# Approximate values from a learned model

| crystal | symmetry | case | method | remark | result |
|---|---|---|---|---|---|
| 4H-SiC–Al0.5P0.5O1.22N0.52 interface | - | - | ML-r²SCAN with hybrid band edges | a learned potential made the glass; this method failed a lab check | conduction band offset (barrier for electrons) 2.28 eV |
| HfIr3(111) (Pm-3m)/AlGaN2(100) (Pmc2_1) [wurtzite (11-20)] interface, fit 4 | - | - | ML-r²SCAN+rVV10 with HSE06 band edges | this method failed a lab check | electron injection barrier 2.13 eV |
| ZnInAlSnN4 | Cmmm | - | ML-r²SCAN | - | isotopically pure average lattice thermal conductivity at 300 K (r2SCAN, BTE) 33 W/m·K |
| NaNiO4V | Pc | - | ML-HSE | - | high-frequency relative permittivity 3.81 |
| FrAgF2 | Cmcm | - | ML-r²SCAN+rVV10 | - | formation energy from the elements -2.01 eV per atom |
| FeGe14Ir24Nb4Rh2 | P4/mmm | - | ML-r²SCAN | - | modulus of elasticity in shear 98 GPa |
| C2H6Se2 | P21/c | - | ML-r²SCAN+rVV10 | - | average electron effective mass 0.95 m_0 |
| junction between Si0.53125Ge0.46875 and GaAs0.5Sb0.5 (substrate: In0.25Al0.75Sb(001)) | - | - | ML-HSE06 + SOC | this method failed a lab check | CBO (second layer relative to the first layer) 0.43 eV |
| Al4Lu2O9 | P-3c1 | one aluminum and one lutetium atom with their lattice sites swapped, charge: 0 | ML-r²SCAN | - | close anti-site pair energy 1.63 eV |
| Sb3Sc4Te | Cmmm | - | ML-r²SCAN | - | bulk resistivity at room temperature 20.1 uOhm cm |
| GaSb | P6_3mc | chromium atom occupying a gallium lattice site | ML-DD-RSH-CAM | further charges may be stable | transition level ε(0/−) measured from the VBM 0.20 eV |
| Ge18.7Ti14.7O66.7 glass | - | - | ML-r²SCAN | a learned potential made the glass | energy of formation -2.47 eV per atom |